Machine-learning estimates, not calculations

ML-predicted r²SCAN+rVV10 run on BaNb7O9 (001) [P4/mmm] on top of TbMg (100) [Pm-3m] finished: work of separation = 2.53 J m⁻²
ML-predicted r²SCAN+rVV10 run on CaAg (010) [Cmcm] on top of ZrO2 (110) [P2_1/c] (remark: this method failed a lab check: work of separation) finished: work of separation = 1.14 J m⁻²
ML-predicted r²SCAN+rVV10 run on Mo2N (001)–Mg (0001) interface (remark: this method has passed no lab check, and failed one on pairs that react) finished: work of separation = 2.43 J m⁻²
ML-predicted r²SCAN+rVV10 run on Pm-3m VTc(100) on I-42d CaGeN2(001) (remark: this method failed a lab check: work of separation) finished: work of separation = 3.07 J m⁻²
ML-predicted r²SCAN+rVV10 run on O-terminated PtCoO2 (0001)–Sc (0001) interface (remark: this method has passed no lab check, and failed one on pairs that react) finished: work of separation = 6.41 J m⁻²
ML-predicted r²SCAN+rVV10 run on Bi2OS2 (001) [P4/nmm] on top of CaSnO3 (010) [Pnma] finished: work of separation = 1.28 J m⁻²
ML-predicted r²SCAN+rVV10 run on Fm-3m LaSe(100) on P4/mmm TaRu(110) finished: work of separation = 2.34 J m⁻²
ML-predicted r²SCAN+rVV10 run on Ce(001) on Al-ended Ti2AlN(0001) (211 MAX structure) (remark: this method has passed no lab check, and failed one on pairs that react) finished: work of separation = 2.43 J m⁻²